Machine-learning estimates, not calculations

formula; symmetry; system; method; remark; result
CaF2; Fm-3m; Nb on Ca's site next to Te on F's site; ML-predicted HSE06; shallow levels aren't counted; energy of the +1/0 transition above the valence band top 4.84 eV
monoclinic HfO2; -; B on the Hf sublattice in the first coordination shell of the Zr-on-Hf substitution; estimated HSE06; shallow levels aren't counted; depth of the -2/-3 level below the CBM 0.23 eV
Al2O3; C2/m; interstitial S carrying total charge +2, θ-phase; ML-estimated r2SCAN; -; migration barrier 0.71 eV
diamond; -; Sb_C-Li_i complex; ML-predicted HSE06; -; binding energy of the +1 complex 1.21 eV